Formula & Symmetry & Functional & Remark & Result \\
\hline
monoclinic Na$_{3}$TaO$_{4}$ & P2, No. 3 & ML-DFT (r2SCAN) & - & high-frequency dielectric constant ε$_{∞}$ (r2SCAN) 3.1 \\
cubic Cs$_{2}$Sr$_{2}$(CO$_{3}$)$_{3}$ & I2$_{1}$3, No. 199 & ML-hybrid DFT (HSE06) & - & high-frequency dielectric constant 2.5 \\
orthorhombic ordered Mg$_{0.5}$Cd$_{0.5}$Se$_{0.5}$S$_{0.5}$ & Pca2$_{1}$, No. 29 & ML-r2SCAN+U & without LO-TO splitting & highest Γ-point phonon frequency 330 cm⁻¹ \\
film of cubic FeRh(110) on monoclinic TiS$_{3}$(001) & - & ML-r2SCAN+rVV10 & this method failed a lab check & work of separation (WoS) 1.8 J m⁻² \\
tetragonal Ta$_{2}$Nb$_{4}$Sn$_{3}$Te$_{12}$ & I$\bar{4}$, No. 82 & ML-GW (G0W0@HSE06) & - & predicted band-gap energy 0.7 eV \\
junction between In$_{0.4375}$Ga$_{0.5625}$As$_{0.6875}$P$_{0.3125}$ and Hg$_{0.25}$Zn$_{0.1875}$Mg$_{0.5625}$Se, strained to GaSb (110) & - & ML-HSE06 with spin–orbit coupling & this method failed a lab check & conduction band step from In$_{0.4375}$Ga$_{0.5625}$As$_{0.6875}$P$_{0.3125}$ to Hg$_{0.25}$Zn$_{0.1875}$Mg$_{0.5625}$Se 0.5 eV \\
ZnSe(110) contacted by NiSi$_{2}$ & - & ML-DFT (r2SCAN) & - & γ$_{int}$ 1.1 J m⁻² \\
film of cubic Li(110) on hexagonal BN(0001), fit 2 & - & ML-r2SCAN+rVV10 & this method failed a lab check & work of separation (WoS) 0.2 J m⁻² \\
Tc$_{3}$Pt on a-Al$_{2}$O$_{3}$ & - & ML-DFT (r2SCAN) & a learned potential made the glass & unrelaxed work of separation 1.9 J m⁻² \\
monoclinic RbLiGa$_{6}$Te$_{17}$ & C2, No. 5 & ML-r2SCAN+rVV10 & - & G-modulus 12 GPa \\
Im-3m Li(111) on Pnnm FeSe2(101) & - & ML-r2SCAN+rVV10 & this method failed a lab check & work of separation (WoS) 2.2 J m⁻² \\
orthorhombic CrBi$_{2}$O$_{6}$ & Pbcn, No. 60 & ML-r2SCAN+U & - & G-modulus 38 GPa \\